Machine-learning estimates, not calculations

rock-salt potassium fluoride (100) with a cubic zirconium dodecaboride (111) overlayer
functional: ML-r2SCAN+rVV10
remark: this method failed a lab check: work of separation
work per unit area to separate the interface into two free surfaces: 0.37 J/m2

tetragonal Sr4As2O(001) with a cubic scandium antimonide (100) overlayer
functional: ML-r2SCAN+rVV10
remark: this method failed a lab check: work of separation
work per unit area to separate the interface into two free surfaces: 0.62 J/m2

B2 TiTc(100) with a tetragonal molybdenum dioxide (001) overlayer
functional: ML-r2SCAN+rVV10
work per unit area to separate the interface into two free surfaces: 3.44 J/m2

tetragonal magnesium hydride (100) with a tetragonal trinickel phosphide (100) overlayer
functional: ML-r2SCAN+rVV10
remark: this method failed a lab check: work of separation
work per unit area to separate the interface into two free surfaces: 2.05 J/m2

I4/mmm BaO2(001) on R-3m NaErS2(10-14)
functional: ML-r2SCAN+rVV10
work per unit area to separate the interface into two free surfaces: 1.15 J/m2

orthorhombic YGe(111) with a MAX-phase Zr2InN(0001) overlayer
functional: ML-r2SCAN+rVV10
work per unit area to separate the interface into two free surfaces: 2.93 J/m2

cubic rubidium hexachlorostannate (100) with a tetragonal pentamolybdenum trisilicide (110) overlayer
functional: ML-r2SCAN+rVV10
remark: this method failed a lab check: work of separation
work per unit area to separate the interface into two free surfaces: 0.62 J/m2

cubic copper niobium selenide (110) with a fluorite-type PtIn2(110) overlayer
functional: ML-r2SCAN+rVV10
remark: this method failed a lab check: work of separation
work per unit area to separate the interface into two free surfaces: 1.01 J/m2

trigonal dititanium oxide (0001) with a L12 trinickel silicide (100) overlayer
functional: ML-r2SCAN+rVV10
work per unit area to separate the interface into two free surfaces: 5.93 J/m2

rhombohedral KNdS2(0001) with a hexagonal technetium(0001) overlayer
functional: ML-r2SCAN+rVV10
remark: this method failed a lab check: work of separation
work per unit area to separate the interface into two free surfaces: 0.47 J/m2

cubic strontium fluoride (111) with a rhombohedral Pt2Te3(0001) overlayer
functional: ML-r2SCAN+rVV10
remark: this method failed a lab check: work of separation
work per unit area to separate the interface into two free surfaces: 0.3 J/m2

Ta-terminated tungsten carbide-structured tantalum nitride (0001)/tantalum(110) interface
functional: ML-r2SCAN+rVV10
remark: this method has passed no lab check, and failed one on pairs that react
reversible work per unit area to separate the interface into two free surfaces: 5.65 J/m2

cubic cadmium telluride (111)B with a hexagonal tantalum diboride (0001) overlayer
functional: ML-r2SCAN+rVV10
remark: this method failed a lab check: work of separation
work per unit area to separate the interface into two free surfaces: 2.52 J/m2

Pm-3n Mo3Si(111) on P63mc AlN(0001)A
functional: ML-r2SCAN+rVV10
remark: this method failed a lab check: work of separation
work per unit area to separate the interface into two free surfaces: 3.4 J/m2

Cmcm NbB(010) on P63/mmc Ta4AlC3(0001)
functional: ML-r2SCAN+rVV10
work per unit area to separate the interface into two free surfaces: 4.77 J/m2

cubic LuPd(100) with a Chevrel-phase Mo3Te4(01-12) overlayer
functional: ML-r2SCAN+rVV10
work per unit area to separate the interface into two free surfaces: 1.95 J/m2

rhombohedral nickel subsulfide (21-31) with a B2 TiRe(110) overlayer
functional: ML-r2SCAN+rVV10
work per unit area to separate the interface into two free surfaces: 3.34 J/m2

rhombohedral RbLaS2(10-11) with a cubic zinc selenide (110) overlayer
functional: ML-r2SCAN+rVV10
work per unit area to separate the interface into two free surfaces: 0.34 J/m2

tetragonal scandium vanadate (101) with a cubic YMg(110) overlayer
functional: ML-r2SCAN+rVV10
remark: this method failed a lab check: work of separation
work per unit area to separate the interface into two free surfaces: 2.17 J/m2

orthorhombic platinum monogermanide (001) with a cubic ZrMo2(100) overlayer
functional: ML-r2SCAN+rVV10
work per unit area to separate the interface into two free surfaces: 3.95 J/m2

hexagonal thallium indium disulfide (10-10) with a fcc copper(100) overlayer
functional: ML-r2SCAN+rVV10
remark: this method failed a lab check: work of separation
work per unit area to separate the interface into two free surfaces: 1.25 J/m2

tetragonal thulium oxyiodide (001) with a cubic calcium(110) overlayer
functional: ML-r2SCAN+rVV10
remark: this method failed a lab check: work of separation
work per unit area to separate the interface into two free surfaces: 0.86 J/m2

α-Mg3Sb2(0001) with a trigonal calcium magnesium nitride (0001) overlayer
functional: ML-r2SCAN+rVV10
work per unit area to separate the interface into two free surfaces: 1.06 J/m2

orthorhombic platinum silicide (100) with a tetragonal tantalum arsenide (001) overlayer
functional: ML-r2SCAN+rVV10
work per unit area to separate the interface into two free surfaces: 2.64 J/m2

Pm-3m Ni3Si(100) on Ibam Ba2ZnBi2(010)
functional: ML-r2SCAN+rVV10
remark: this method failed a lab check: work of separation
work per unit area to separate the interface into two free surfaces: 1.9 J/m2

zinc-blende zinc telluride (100) with an antiperovskite Ti3InN(110) overlayer
functional: ML-r2SCAN+rVV10
remark: this method failed a lab check: work of separation
work per unit area to separate the interface into two free surfaces: 2.42 J/m2

hexagonal yttrium diboride (11-20) with a rock-salt PaAs(100) overlayer
functional: ML-r2SCAN+rVV10
work per unit area to separate the interface into two free surfaces: 1.8 J/m2

orthorhombic SRO(010) with a monoclinic hafnium tritelluride (001) overlayer
functional: ML-r2SCAN+rVV10
work per unit area to separate the interface into two free surfaces: 0.91 J/m2

tetragonal bismuth oxyselenide (112) with a cubic gallium phosphide (110) overlayer
functional: ML-r2SCAN+rVV10
work per unit area to separate the interface into two free surfaces: 0.74 J/m2

orthorhombic indium phosphate (010) with a hexagonal zinc(0001) overlayer
functional: ML-r2SCAN+rVV10
remark: this method failed a lab check: work of separation
work per unit area to separate the interface into two free surfaces: 0.7 J/m2

hexagonal silicon nitride (10-10) with a hexagonal molybdenum mononitride (10-11) overlayer
functional: ML-r2SCAN+rVV10
remark: this method failed a lab check: work of separation
work per unit area to separate the interface into two free surfaces: 3.8 J/m2

trigonal cadmium metaarsenate (10-11) with a hexagonal Ru7B3(11-20) overlayer
functional: ML-r2SCAN+rVV10
remark: this method failed a lab check: work of separation
work per unit area to separate the interface into two free surfaces: 2.09 J/m2